All results below come from a machine-learned surrogate that estimates what the named method would give; none is a calculation or measurement. Some random noise has been added.

Q: What is the ML-r2SCAN segregation energy per dopant atom for an interface between ZrNi3 (relaxed from COD 1523228) and Si(001) containing N occupying one Si site (remark: an idealized interface)? A: -2.86 eV.
We consider Sn substituting for Ge in the interfacial region of NbNi3/Ge(111) (remark: an idealized interface), for which the ML-r2SCAN segregation energy (negative when the best interface site is more stable than a site inside the semiconductor) is -0.37 eV.
Turning to interstitial Al at the boundary between SiGe3(001) and a film of amorphous Dy0.6Hf0.4O1.7 (remark: an idealized interface; a learned potential made the glass), the ML-r2SCAN segregation energy (energy change on moving the dopant from inside the semiconductor to its most stable interface site) amounts to about -7.3 eV.
With exchange and correlation described by ML-r2SCAN, the bulk-to-interface transfer energy (dopant energy at the best interface site minus that in the semiconductor) for S at a site normally held by Si at an interface site in the ReSi/SiGe(001) stack (remark: an idealized interface) is -1.6 eV.
Modelling an interstitial O atom at the interface of Zn on SiGe(110) (remark: an idealized interface) with ML-r2SCAN, one finds that the segregation energy (minimum dopant energy over interface sites minus its energy within the semiconductor) is -0.4 eV.
For reference, the ML-r2SCAN minimum segregation energy (interface minus semiconductor interior, at the most favourable site) for interstitial Zr sitting between the Rh film and the Si(111) surface (remark: an idealized interface) is -3.17 eV.
Question: For the Sb_Si substitutional defect at the boundary between SiGe(001) and a film of amorphous ScTaO4 (remark: an idealized interface; a learned potential made the glass), what is the dopant segregation energy in ML-r2SCAN? Answer: -1.2 eV.
